Machine-learning estimates, not calculations

- indium(101) on a niobium phosphide (001) substrate: surrogate r2SCAN+rVV10 work of separation 2.86 J/m2